Surrogate-model predictions

| formula | method | remark | work of separation [J m-2] |
|---|---|---|---|
| Im-3m Fe(111) on P2/c GdTaO4(010) | surrogate r²SCAN+rVV10 | this method failed a lab check: work of separation | 1.5 |
| Nb4AlC3(0001) on top of cubic TaN(100) | surrogate r²SCAN+rVV10 | - | 3.5 |
| BaBiO3(001) on top of LiO(0001) | surrogate r²SCAN+rVV10 | - | 1.2 |
| MoGe2(100) on top of Cu2ZnGeTe4(001) | surrogate r²SCAN+rVV10 | this method failed a lab check: work of separation | 1.4 |